YNbO$_4$(22$\bar{1}$)/Rb$_2$TeCl$_6$(110) stack
functional: ML-r2SCAN+rVV10 with HSE06 band edges
valence-band edge of YNbO$_4$ above that of Rb$_2$TeCl$_6$: -0.69 eV

AgAlO$_2$(10$\bar{1}$0)/Rb$_2$O(111) stack
functional: ML-r2SCAN+rVV10 with HSE06 band edges
valence-band edge of AgAlO$_2$ above that of Rb$_2$O: -2.07 eV

Fm-3m NaF(100) on I-4 Cu2ZnSnS4(100)
functional: ML-r2SCAN+rVV10 with HSE06 band edges
valence-band edge of NaF above that of Cu$_2$ZnSnS$_4$: -1.93 eV

RbLuS$_2$(10$\bar{1}$4)/SrCuO(0001) [P6$_3$/mmc] stack, fit 2
functional: ML-r2SCAN+rVV10 with HSE06 band edges
valence-band edge of RbLuS$_2$ above that of SrCuO: -1.63 eV

tetragonal GeO$_2$(101)/MgGeAs$_2$(110) stack
functional: ML-r2SCAN+rVV10 with HSE06 band edges
valence-band edge of GeO$_2$ above that of MgGeAs$_2$: -2.59 eV

trigonal Si$_3$N$_4$(10$\bar{1}$0)/InSe(0001) [P6$_3$/mmc] stack
functional: ML-r2SCAN+rVV10 with HSE06 band edges
valence-band edge of Si$_3$N$_4$ above that of InSe: -0.59 eV

TlErS$_2$(0001)/SrZn$_2$P$_2$(10$\bar{1}$1) stack
functional: ML-r2SCAN+rVV10 with HSE06 band edges
remark: 4f levels left out
valence-band edge of TlErS$_2$ above that of SrZn$_2$P$_2$: -0.38 eV

CaCl$_2$(010)/GeSe(100) stack
functional: ML-r2SCAN+rVV10 with HSE06 band edges
valence-band edge of CaCl$_2$ above that of GeSe: -3.54 eV

KMnF$_3$(100)/RbLuSe$_2$(10$\bar{1}$1) stack
functional: ML-r2SCAN+rVV10 with HSE06 band edges
valence-band edge of KMnF$_3$ above that of RbLuSe$_2$: -1.27 eV

P63/mmc WS2(0001) on P63/mmc Sc2O2S(0001)
functional: ML-r2SCAN+rVV10 with HSE06 band edges
valence-band edge of WS$_2$ above that of Sc$_2$O$_2$S: 0.47 eV

BaMgF$_4$(010)/CdTe(110) stack
functional: ML-r2SCAN+rVV10 with HSE06 band edges
valence-band edge of BaMgF$_4$ above that of CdTe: -4.91 eV

Ca$_2$SnO$_4$(010)/Sb$_2$Se$_3$(100) stack
functional: ML-r2SCAN+rVV10 with HSE06 band edges
valence-band edge of Ca$_2$SnO$_4$ above that of Sb$_2$Se$_3$: -2.19 eV